{"compound": "CrB deposited on O-terminated diamond(111)", "method": "ML-r²SCAN", "energy per unit interface area [J/m²]": -3.57}
{"compound": "EuGd3Co2NiGe5 (100) surface", "space_group": "#123", "method": "ML-r²SCAN", "surface energy γ [J/m²]": 1.33}
{"compound": "PbTiO3/La0.5Bi0.5InO3 on KTaO3(001)", "method": "an ML model of a dielectric-dependent hybrid + spin-orbit coupling", "remark": "this method failed a lab check", "conduction band offset of La0.5Bi0.5InO3 with respect to PbTiO3 [eV]": 1.41}
{"compound": "amorphous SiO2/HfO2 with an oxide layer of 75% Zr and 25% Ca", "method": "ML-r²SCAN", "remark": "a learned potential made the glass; this method failed a lab check; the HfO2 is largely crystalline", "threshold-voltage change (ΔVTH) [V]": -0.299}
{"compound": "Ba3La2Te2S4 (01-12) surface", "space_group": "#166", "system": "from the bulk band edges", "method": "ML-r2SCAN+rVV10", "IP [eV]": 4.52}
{"compound": "Fe–Co–B glass (43 at.% Fe, 23 at.% Co and 34 at.% B)", "method": "ML-r²SCAN", "remark": "a learned potential made the glass", "energy of formation [eV per atom]": -0.04}
{"compound": "amorphous InMgOx (In:Mg = 93:7)", "method": "ML-r²SCAN", "remark": "a learned potential made the glass", "static k value": 15.7}
{"compound": "HfTe2 contact to ML α-In2Se3 (tetrahedral In down)", "method": "ML-r2SCAN+rVV10", "work per unit area to rigidly separate the interface [J/m²]": 0.26}
{"compound": "amorphous SiO2–HfO2 dielectric stack incorporating a layer of Lu–La–O with cation fractions of 75% Lu and 25% La", "method": "ML-r²SCAN", "remark": "a learned potential made the glass; this method failed a lab check; the HfO2 is largely crystalline", "threshold-voltage change (ΔVTH) [V]": -0.348}
{"compound": "junction between InAs1−xPx (x = 0.125) and InAs1−xPx (x = 0.25) (substrate: GaAs(001))", "method": "ML-HSE06 + spin-orbit coupling", "remark": "this method failed a lab check", "conduction band offset of InAs0.75P0.25 with respect to InAs0.875P0.125 [eV]": 0.07}
{"compound": "BaZrTe3 (100) surface", "space_group": "#62", "method": "ML-r2SCAN+rVV10", "IP [eV]": 5.10}
{"compound": "Y3GaS6", "space_group": "Cmc21", "system": "N on S's site", "method": "an ML model of the study of a defect (r2SCAN, against HSE06's band edges)", "remark": "further charges may be stable", "energy of formation of the defect with the Fermi energy at the gap centre, in the growth limit that favours it [eV]": 1.81}
{"compound": "Zn2Cd2Si3GeP8", "space_group": "#82", "method": "ML-r2SCANh", "static dielectric constant ε0": 11.3}
{"compound": "Sr2GaSnSb", "space_group": "#11", "method": "ML-HSE06", "estimated band-gap energy [eV]": 0.03}
{"compound": "V3Rh deposited on InGaP2(110)", "method": "ML-r²SCAN", "energy per unit interface area [J/m²]": 0.53}
{"compound": "Y5Pa4V6Co5", "space_group": "#99", "method": "ML-r²SCAN", "ΔEf [eV per atom]": -0.01}
{"compound": "La3NiGaS7", "space_group": "#186", "system": "Ni vacancy migration, ion charge: 2, path: the easiest", "method": "ML-r2SCAN on a learned potential's paths", "Em [eV]": 1.08}
{"compound": "amorphous Al0.65Si0.18Mg0.17Ox", "method": "an ML model of a learned potential", "dens. [g/cm³]": 2.77}
{"compound": "Sc3PdC", "space_group": "#140", "method": "ML-r²SCAN", "Drude plasma frequency [eV]": 2.54}
{"compound": "Fe(100) contact to ML TiS3", "method": "ML-r2SCAN+rVV10", "work per unit area to rigidly separate the interface [J/m²]": 4.22}
{"compound": "MoSi2 deposited on AlGaN2(0001)", "method": "ML-r2SCAN with HSE06 band edges", "remark": "this method failed a lab check", "Schottky barrier height for electrons [eV]": 1.98}
{"compound": "Ba2Pd", "space_group": "Fd-3m", "system": "(100) surface", "method": "ML-r²SCAN", "surface energy γ [J/m²]": 0.36}
{"compound": "junction between InxAl1−xN (x = 0.0625) and InxAl1−xN (x = 0.125) (substrate: AlN(0001))", "method": "ML-HSE06 + spin-orbit coupling", "remark": "this method failed a lab check", "valence band offset of In0.0625Al0.9375N with respect to In0.125Al0.875N [eV]": -0.22}
{"compound": "InGaAs2 covered by a-Si0.8Ti0.2O2", "method": "ML-r2SCAN with hybrid band edges, after melting in r2SCAN", "remark": "this method failed a lab check", "conduction-edge offset (Si0.8Ti0.2O2 minus InGaAs2) [eV]": 3.15}
{"compound": "Sc6Zn2HgTe12 (01-11) surface", "space_group": "#154", "system": "from the bulk band edges", "method": "ML-HSE06", "IP [eV]": 5.41}
{"compound": "α-PbO2-type MgF2", "method": "ML-r2SCAN+U", "estimated band-gap energy [eV]": 7.66}
{"compound": "Bi2RhNbO6", "space_group": "#6", "method": "ML-HSE06", "ion-clamped dielectric constant": 7.27}
{"compound": "LiSrInF6", "space_group": "#149", "method": "ML-r²SCAN", "remark": "without LO-TO splitting", "highest optical phonon frequency at Γ [cm-1]": 508}
{"compound": "ZnSiN2(100) on CaF2(111)", "method": "ML-r2SCAN+rVV10 with HSE06 band edges", "valence band offset of ZnSiN2 with respect to CaF2 [eV]": 3.92}
{"compound": "Bi2Se3", "space_group": "#166", "system": "point defect F_Se", "method": "ML-r2SCAN+rVV10 with HSE06 band edges", "remark": "further charges may be stable", "(+/0) level relative to the valence band maximum [eV]": 0.79}
{"compound": "amorphous Mg0.55Si0.36Al0.09Ox", "method": "ML-r²SCAN", "remark": "a learned potential made the glass", "ΔEf [eV per atom]": -2.95}
{"compound": "amorphous SiO2–HfO2 dielectric stack incorporating a layer of Ce–Bi–O with cation fractions of 75% Ce and 25% Bi", "method": "ML-r²SCAN", "remark": "a learned potential made the glass; this method failed a lab check; the HfO2 is largely crystalline", "threshold-voltage change (ΔVTH) [V]": -0.555}